# Properties predicted by machine learning for possibly hypothetical materials (not calculations)

MoTiN2 (space group Imm2) by ML-r2SCAN → free-carrier plasma frequency 1.30 eV